Calculated results with some random noise added

diamond-cubic Ge in Fd-3m, interstitial H next to interstitial O by approximate HSE06 → association energy (positive if bound) for Fermi energy at mid-gap 1.19 eV
baddeleyite-type HfO2, Lu_{Hf}–Nb_{Hf} pair by approximate HSE06 → (−2/−1) charge transition level above the VBM 4.37 eV
monoclinic ZrO2, Nb_{Zr}–Y_{Zr} pair by approximate HSE06 → association energy (positive if bound) for Nb_{Zr} (q = +1) + Y_{Zr} (q = 0) -> (Nb_{Zr}-Y_{Zr}) (q = +1) 0.08 eV
rhombohedral YOF in R-3m, zirconium diffusing interstitially, rhombohedral, q = +4 by approximate r2SCAN (remark: In r2SCAN the search met a form with two or more host atoms on other elements' sites, 3.4 eV under the path's top; The lowest form's or the saddle's largest moves, in the smaller cell and then in HSE06, add up to over 0.8 Å, so HSE06's value is less sure) → energy barrier for migration within the (0 0 1) plane 3.44 eV
α-quartz SiO2 in P3221, As_{Si}–C_{O} pair by approximate HSE06 (remark: As_Si–C_O(-3) has rearranged away from the named sites; the host may rearrange around As_Si–C_O(-3); As_Si–C_O(-3) may not be converged; As_Si–C_O can rearrange into a lower defect) → (−3/−1) charge transition level above the VBM 6.62 eV
cubic Cu2O in Pn-3m, potassium diffusing interstitially, cuprite, q = +1 by approximate HSE06 → 3D migration barrier 0.28 eV
wurtzite GaN in P63mc, Si on Ga's site next to Si on Ga's site by approximate HSE06 → association energy (positive if bound) for Fermi energy at mid-gap -0.12 eV
diamond (C), V_{C} center by approximate HSE06 → (+1/+2) charge transition level above the VBM 0.21 eV
zinc-blende GaP, V_{Ga}–V_{P} pair by approximate HSE06 → (+1/+2) charge transition level below the CBM 2.22 eV
monoclinic Ga2O3, Be_{Ga}–N_{O} pair by approximate HSE06 → (−2/−1) charge transition level above the VBM 2.92 eV
alpha-quartz GeO2 in P3121, N_{O}–Si_{Ge} pair by approximate HSE06 → association energy (positive if bound) for N_{O} (q = +1) + Si_{Ge} (q = 0) -> (N_{O}-Si_{Ge}) (q = +1) -0.02 eV
diamond cubic Si, S_{Si}–Ni_{i} pair by approximate HSE06 (remark: S_Si–Ni_i(-1) has rearranged away from the named sites) → (−1/0) charge transition level above the VBM 0.89 eV